Na₂In₃SiAuO₉ (#123)
functional: ML-HSE06 hybrid DFT
refr. index: 1.87

NiAu₂F₈ (#14)
functional: ML-HSE06 hybrid DFT
refr. index: 1.640